ML estimates for possibly hypothetical materials (not first-principles results).

Br4I3SeV3 (P1) | ML-r2SCAN+U+rVV10 and HSE06 | electronic permittivity 5.62
AcIn2O6Sc (R3) | ML-HSE06 | electronic permittivity 4.05
AuLa3Zn3 (Imm2) | ML-r²SCAN | bulk modulus 52 GPa
IO6Rb5 (C2/m) | ML-r²SCAN | predicted band gap 2.14 eV
BaZrO3(100) on top of Te(10-10) | ML-r2SCAN+rVV10 (remark: this method failed a lab check) | work of separation 0.42 J/m²
As6Cs2Dy2O2Pt14Te (P-1) | ML-r²SCAN (remark: 4f levels left out) | predicted band gap 0.00 eV
LaFe2Rh3 (P6/mmm) | ML-r²SCAN | bulk modulus 155 GPa
Cd2Mg5NiO8 (P4/mmm) | ML-r2SCAN+U | mean electron mass 0.33 m_e
MgZnSe2 (P-4m2), Li on Zn's site | ML-r2SCAN+rVV10 with HSE06 band edges (remark: further charges may be stable) | transition level above valence band (0/-1) 0.56 eV
ScNi2(110)/InSiTe3(0001) interface | ML-r2SCAN+rVV10 with HSE06 band edges (remark: this method failed a lab check) | electron barrier 0.09 eV
Sn(100) coating on Si-terminated RuSi(111) | ML-r2SCAN+rVV10 (remark: this method failed a lab check) | work of separation 1.74 J/m²
Co9Hf2Tb(0001) (R-3m) | an ML model of the study of adsorption in HSE06 (starting from r2SCAN+rVV10's structures) | adsorption energy of H by HSE06 -0.78 eV
ordered LaSi0.5Ge1.5Ir2 (P-4m2), neutral point defect V_La, La-rich limit | ML-r²SCAN | defect formation energy 4.48 eV
Al2FeRh3(10-10) (P63/mmc) | ML-r²SCAN | work function 4.58 eV
As4MgRb2Zn4 (Cmcm), temperature: 300 | ML-r²SCAN | mean lattice thermal conductivity with one isotope of each element at 300 K by the Boltzmann equation in r2SCAN 1.39 W/(m K)
H6O6PtSSe9 (P212121) | ML-r2SCAN+rVV10 | mean electron mass 2.44 m_e